Values estimated by a neural network for real and hypothetical materials

Ta3Mn4V2P3 (tantalum manganese vanadium phosphide) (Cmmm, #65) by ML-r2SCAN → shear elastic modulus 123 GPa
Mg9LiNa2P9H6O36 (C2/c, #15) by ML-r2SCAN → shear elastic modulus 59 GPa